ML estimates for materials that may not exist (not calculations):

ML-r²SCAN+rVV10 and r²SCAN run on InO₂ (space group C2/m) finished: average ħω_LO = 60.9 meV
ML-r²SCAN run on BeGe(AsO₄)₂ (space group C2/m) finished: average ħω_LO = 79.0 meV
ML-r²SCAN run on ThHf₃O₈ (space group P1) finished: average ħω_LO = 73.0 meV
ML-r²SCAN+rVV10 and r²SCAN run on CaIn₂Se₄ (space group P4/nbm) finished: average ħω_LO = 23.0 meV
ML-r²SCAN+rVV10 and r²SCAN run on Ba(OH)Br (space group Pnma) finished: average ħω_LO = 28.2 meV
ML-r²SCAN run on Ba₄Ga₆O₁₂S (space group I4̄3m) finished: average ħω_LO = 34.4 meV
ML-r²SCAN run on Rb₅Nd₄Si₄O₁₆F (space group P1) finished: average ħω_LO = 49.8 meV
ML-r²SCAN+rVV10 and r²SCAN run on PdSiSeS2 (space group C2/m) finished: average ħω_LO = 47.1 meV
ML-r²SCAN+rVV10 and r²SCAN run on CsLiS (space group P4/nmm) finished: average ħω_LO = 30.9 meV
ML-r²SCAN+rVV10 and r²SCAN run on KDySiS₄ (space group P2₁2₁2₁) finished: average ħω_LO = 28.7 meV
ML-r²SCAN run on Na₃LiNb₄O₁₂ (space group C2/c) finished: average ħω_LO = 75.7 meV
ML-r²SCAN run on La4O4Se3 (space group Amm2) finished: average ħω_LO = 35.0 meV
ML-r²SCAN+rVV10 and r²SCAN run on Na₃Lu₂F₉ (space group R3̄c) finished: average ħω_LO = 42.6 meV
ML-r²SCAN run on Sc₈RuV₇O₃₂ (space group C2) finished: average ħω_LO = 67.8 meV
ML-r²SCAN run on RbAgV₂O₆ (space group C2/c) finished: average ħω_LO = 45.8 meV
ML-r²SCAN+rVV10 and r²SCAN run on ordered Cs₂Te₀.₇₅Se₀.₂₅ (space group Pnma) finished: average ħω_LO = 12.5 meV
ML-r²SCAN run on Cs₂HfMo₃O₁₂ (space group C2/c) finished: average ħω_LO = 39.5 meV
ML-r²SCAN run on MgCuO₂ (space group Ibca) finished: average ħω_LO = 69.9 meV
ML-r²SCAN run on PtAs2O6 (space group Cc) finished: average ħω_LO = 66.9 meV
ML-r²SCAN+rVV10 and r²SCAN run on NaPdPS₄ (space group P4₂/mnm) finished: average ħω_LO = 28.7 meV
ML-r²SCAN+rVV10 and r²SCAN run on Te₂MoO₇ (space group Pmn2₁) finished: average ħω_LO = 54.6 meV
ML-r²SCAN+rVV10 and r²SCAN run on Sr₂Ca₂BeCdAs₄ (space group Cmc2₁) finished: average ħω_LO = 25.7 meV
ML-r²SCAN run on TiAgAl (space group F4̄3m) finished: average ħω_LO = 34.7 meV
ML-r²SCAN run on CaZnB2O5 (space group C2) finished: average ħω_LO = 58.3 meV
ML-r²SCAN+rVV10 and r²SCAN run on MgAlFeBr₈ (space group C2/c) finished: average ħω_LO = 29.1 meV
ML-r²SCAN+rVV10 and r²SCAN run on C10H24FN2NaO5 (space group C2) finished: average ħω_LO = 43.6 meV
ML-r²SCAN run on YScTe₃ (space group Pnma) finished: average ħω_LO = 22.7 meV
ML-r²SCAN+rVV10 and r²SCAN run on K2SeBr6 (space group P21/c) finished: average ħω_LO = 20.3 meV
ML-r²SCAN+rVV10 and r²SCAN run on Rb₂S (space group Fdd2) finished: average ħω_LO = 23.3 meV
ML-r²SCAN run on SrRa2FeH8 (space group P-3m1) finished: average ħω_LO = 46.6 meV
ML-r²SCAN run on LaScTeO₆ (space group P3̄1c) finished: average ħω_LO = 60.4 meV
ML-r²SCAN run on Sr6Zn3Te3CO20 (space group P21) finished: average ħω_LO = 46.8 meV